Surrogate-model predictions

ML-predicted r2SCAN+rVV10 gives Pm-3m LuPd(100) covered by I4/mcm Pt3Ge(101) a work of separation of 4.41 J/m².
ML-predicted r2SCAN+rVV10 gives P6_3/mmc YCuO2(11-20) covered by P4/nmm BaZrN2(001) a work of separation of 1.38 J/m².
ML-predicted r2SCAN+rVV10 gives Fd-3m Si(100) covered by F-43m GaP(100) a work of separation of 2.36 J/m².
ML-predicted r2SCAN+rVV10 predicts that P6_3/mmc Co(10-10) covered by Cmcm YGe3(010) has a work of separation of 3.82 J/m².
ML-predicted r2SCAN+rVV10 gives Fm-3m SrF2(110) covered by Pm-3m HfRu(110) (remark: this method failed a lab check: work of separation) a work of separation of 0.87 J/m².
ML-predicted r2SCAN+rVV10 predicts that P6_3/m Nb3Se4(11-20) covered by I4/mmm Pt2Si(101) has a work of separation of 1.24 J/m².
ML-predicted r2SCAN+rVV10 predicts that P4/mmm FeNi(001) on Pm-3m TmMg(110) has a work of separation of 3.1 J/m².
ML-predicted r2SCAN+rVV10 predicts that Pm-3m ZrRu(111) on P63/mmc Mg(10-10) has a work of separation of 3.23 J/m².